Neural-network predictions (not simulated directly).

Formula & Theory & Electron barrier [eV] \\
\hline
RuAl(110) on Sr-ended SrZrO3(101) (orthorhombic perovskite structure) & ML-r2SCAN+rVV10 with HSE06 band edges & 1.75 \\
Y(0001) on SnO2(101) (rutile structure) & ML-r2SCAN+rVV10 with HSE06 band edges & -0.35 \\